{"formula": "GdB₆/Si (110)", "xc": "ML-r2SCAN", "interface energy [J/m²]": 1.3}
{"formula": "ZrPt₃/4H-SiC (0001)", "xc": "ML-r2SCAN", "interface energy [J/m²]": 1.2}
{"formula": "Ta₅Si₃/GaAs (110)", "xc": "ML-r2SCAN", "interface energy [J/m²]": 1.5}
{"formula": "Ti₃Pt/GaAs (100)", "xc": "ML-r2SCAN", "interface energy [J/m²]": 0.2}